Surrogate-model predictions

When the first-neighbour pair formed by one C atom in place of a host O atom and the In_Zr substitutional defect in monoclinic ZrO2 is calculated with estimated HSE06, the fixed-charge binding energy for C_O(+4) + In_Zr(-1) → C_O–In_Zr(+3) is 1.57 eV. When Mn on Al's site next to Y on Al's site in wurtzite AlN is calculated with ML-estimated HSE06, the binding energy with the Fermi level at the conduction band's bottom is 0.06 eV. When an O vacancy paired with a Cu interstitial in monoclinic HfO2 is calculated with ML-HSE06, the complex binding energy, v_O(+2) + Cu_i(+2) → v_O–Cu_i(+4) is -0.62 eV. We ran estimated HSE06 on Ge on Si's site next to P on Si's site in α-quartz SiO2 and found that its binding energy of the pair in charge state +1 is 0.09 eV. When Ta substituting for Zn immediately neighbouring the Si-on-Ga substitution in crystalline InGaZnO4, with Ga and Zn ordered in rows is calculated with ML-estimated HSE06, the E_B (neutral) is -0.19 eV. When the Si-on-Hf substitution and Mn substituting for Hf side by side in HfSiO4 (space group I41/amd) is calculated with estimated HSE06, the binding energy (positive if they attract) (Mn_Hf(-2) + Si_Hf(-1) → Mn_Hf–Si_Hf(-3)) is -0.07 eV. We ran ML-HSE06 on a complex of an extra, interstitial beryllium atom and a potassium atom at an interstitial site in 4H-SiC (space group P63mc) and found that its binding energy (positive if they attract) (between neutral defects) is 0.47 eV. When P on the Si site beside Hf at a Si site in β-Si3N4 is calculated with estimated HSE06, the binding energy for all-neutral constituents is 0.95 eV. We ran surrogate HSE06 on substitutional Cl on the O site as a nearest neighbour of Ca at a site normally held by In in bixbyite In2O3 (space group Ia-3) and found that its pair binding energy at total charge 0 is 0.6 eV. When molybdenum on the gallium site paired with silicon on the gallium site in β-Ga2O3 is calculated with ML-predicted HSE06, the binding energy of the pair in charge state +4 is -0.87 eV. We ran ML-HSE06 on a complex of selenium substituting for nitrogen and an extra, interstitial copper atom in wurtzite GaN (space group P63mc) and found that its energy released by the reaction Se_N(+1) + Cu_i(-1) → Se_N–Cu_i(0) is 0.85 eV. When Pd occupying one Si site adjacent to the Pd-on-Si substitution in silicon is calculated with ML-estimated HSE06, the binding energy of the complex formed via Pd_Si(-1) + Pd_Si(0) → Pd_Si–Pd_Si(-1) is 1.25 eV. We ran estimated HSE06 on Br on O's site next to Na on Ti's site in rutile TiO2 and found that its binding energy in the neutral charge state is 3.78 eV. We ran estimated HSE06 on P replacing a Ge atom next to an extra, interstitial K atom in SiGe, ordered as zinc blende (the real alloy is random) and found that its binding energy for P_Ge(+1) + K_i(+1) + 2 e⁻ → P_Ge–K_i(0) is 0.27 eV. We ran ML-estimated HSE06 on a nearest-neighbor pair of an extra, interstitial chromium atom and silicon in place of one carbon atom in diamond and found that its charge-neutral pair binding energy is 0.79 eV. When the C_Al-Sr_Al pair in α-Al2O3 (space group R-3c) is calculated with ML-predicted HSE06, the reaction energy gain for C_Al(-2) + Sr_Al(-1) → C_Al–Sr_Al(-3) is 0.34 eV.